Machine-learning estimates, not calculations

{"formula": "PbF4(001) (I4/mmm)/AgCd2GaS4(100) (Pmn21)", "xc": "estimated r2SCAN+rVV10", "work of separation [J/m²]": 0.57}
{"formula": "Fm-3m Ir(111) on I4/mmm Ba2PbO4(110)", "xc": "estimated r2SCAN+rVV10", "remark": "this method failed a lab check: work of separation", "work of separation [J/m²]": 1.99}
{"formula": "PdTe2(0001) (P-3m1)/K2PdCl4(100) (P4/mmm)", "xc": "estimated r2SCAN+rVV10", "remark": "this method failed a lab check: work of separation", "work of separation [J/m²]": 0.16}
{"formula": "NbIr(100) (P4/mmm)/SiSe2(100) (Ibam)", "xc": "estimated r2SCAN+rVV10", "remark": "this method failed a lab check: work of separation", "work of separation [J/m²]": 2.08}